Surrogate-model predictions for real and hypothetical materials (not calculations)

Formula  Symmetry  Method  Best-axis ρλ [×10⁻¹⁶ Ω m²]
Hf3Sc5B4AuN4  P63mc  ML-r2SCAN  19.7
ZnAu3Ag4  Immm, no. 71  ML-r2SCAN  9.5
SrYAu3  Cmcm  ML-r2SCAN  14.9
Ga2AgPdSn  P4/nmm, no. 129  ML-r2SCAN  10.2
Ca4Pb2N  I4/mmm  ML-r2SCAN+rVV10  23.6
Ag2Sc8LaCa2K4  P1, no. 1  ML-r2SCAN  43.2
NiMo3C  Cmcm, no. 63  ML-r2SCAN  10.8
ZrMg7Eu4Ge13  C2/m, no. 12  ML-r2SCAN  34.4
AlNb7La10As7O8  Imma, no. 74  ML-r2SCAN  30.2
Bi2In5  C2/m, no. 12  ML-r2SCAN+rVV10  12.3
GaSnNi3  Cm, no. 8  ML-r2SCAN  9.1
AlAuZr  P-6m2, no. 187  ML-r2SCAN  13.2
La2Sc4GaGe4PdAu  P3  ML-r2SCAN  31.2
Fe6PPt  R-3m  ML-r2SCAN  11.3
CuPt4PdCo2  P4mm, no. 99  ML-r2SCAN  5.99
PdB2P3  Imm2, no. 44  ML-r2SCAN  16.0
Cu5Sr2Si3  P2/m, no. 10  ML-r2SCAN  14.6
MgZr2Ni2  P4/mbm  ML-r2SCAN  11.3
YUNi2As3  Ima2  ML-r2SCAN  33.4
Sn2Zr3Si4  C2/m, no. 12  ML-r2SCAN  17.2
FeTa3Ge7  Cmcm, no. 63  ML-r2SCAN  27.5
BaMg2Co  Cmcm  ML-r2SCAN  20.9
Ta3YW4  P-31c  ML-r2SCAN  9.3
NiPd2As  P2_1/m, no. 11  ML-r2SCAN  11.1
Ta2VSi6  C222, no. 21  ML-r2SCAN  17.3
Sr8AgIn2  C2/m  ML-r2SCAN  41.9
Ga7Cu2La3  R-3m, no. 166  ML-r2SCAN  18.4
Pt2IrFe12Al  P6_3/mmc, no. 194  ML-r2SCAN  13.5
Ga5AlMg6Sr2O  P3m1, no. 156  ML-r2SCAN  18.8
FeTi2Zn8  C2/m, no. 12  ML-r2SCAN  19.2
Co2YSi2  P4/nmm, no. 129  ML-r2SCAN  10.9
ZnSr4Si3  Pmm2, no. 25  ML-r2SCAN  26.7